Task: estimate the ML-r2SCAN+rVV10 result for the Pd(001)/FeSi-type CoSi(001) interface (remark: this method failed a lab check).
Answer: work of separation 4.10 J/m²